Estimates from a network trained on simulations for known or invented materials (not calculations)

monoclinic TlAsCl4 (space group P21, no. 4)
functional: ML-r²SCAN
ionic part of the relative permittivity: 7.0